cubic Cu3TaSe4(110) on tetragonal BaHI(001) | ML-r²SCAN+rVV10 with HSE06 band edges | valence offset (film less substrate): 0.95 eV